Estimates, from a fitted model

For each compound: ML-estimated highest zone-center phonon frequency [cm-1]; ML-estimated atomic volume [Å³]; ML-estimated volume modulus [GPa]; ML-estimated formation enthalpy [eV/at.]
Ga1.4Sb0.6Se0.3: 250, 25.4, 53, -0.29
Sc2SbTe0.48Se0.52: 250, 23.9, 70, -1.39
Ca2RbIO6: 730, 15.47, 71, -2.02
CuS2Cl (P2_1/c, no. 14): 440, 21.5, 28.7, -0.34
V2Zn3Te3Pb6O23: 870, 14.16, 76, -1.57
Ba2CaSO6: 950, 14.04, 109, -2.81
SrZr(SiO3)3: 1100, 13.52, 117, -3.36
Fe(BO2)3: 1300, 8.43, 185, -2.43
RbAg0.96Ni0.04C2: 2000, 26.8, 23.5, 0.29
KLi2Ga3H12: 1900, 13.01, 10.9, -0.18
Rb2Co3Te4: 250, 29.3, 23.3, -0.50
AgNiN2: 830, 11.31, 135, 0.34
GeHgN2: 820, 13.69, 136, 0.15
Cs0.94Li0.06B5O8: 1700, 12.55, 35.1, -2.68
Nd2TiAl6Te14: 380, 30.8, 29.5, -0.86
Y3Tl4Ge4: 190, 23.2, 64, -0.49
CoLi0.4H1.6O2: 3200, 8.38, 54, -1.28
La4TiZn2O10: 730, 14.26, 124, -3.26
BrCO2P2: 1500, 20.3, 9.6, -0.79
LiSiPd: 470, 14.20, 99, -0.59
AsTe5: 190, 31.5, 27.3, -0.01
F-43m Cd0.1Hg0.9Te: 150, 33.6, 43.0, -0.19
CeYGe: 190, 27.4, 57, -0.79
Ce2Ir7Cl2O17: 770, 13.04, 155, -1.46
HoNiGe: 240, 17.39, 114, -0.85
CaRbCo5O9: 730, 11.64, 120, -1.61
AlCdO3: 720, 10.50, 192, -2.37
ZrSe1.88O0.12: 320, 24.4, 37.0, -1.61
Li2ZrCo2O6: 680, 9.42, 142, -2.23
Eu0.3Ca0.7Ag2Ge2: 260, 20.5, 70, -0.33
GaMgO3: 700, 9.83, 187, -2.53
Gd3Co0.2Ni1.8: 180, 23.2, 54, -0.29